| formula | space group | method | Abbe number V_d |
|---|---|---|---|
| trigonal CaSbAsO6 | P312, #149 | ML-r2SCAN shifted to the HSE06 gap | 51 |
| monoclinic Na4Hg3Ge2TeSe8 | P21/c, #14 | ML-r2SCAN+rVV10 shifted to the HSE06 gap | 7 |
| monoclinic Er2MgTiB7O16 | C2/c, #15 | ML-r2SCAN shifted to the HSE06 gap | 69 |
| trigonal SrMgTeO6 | P312, #149 | ML-r2SCAN shifted to the HSE06 gap | 38 |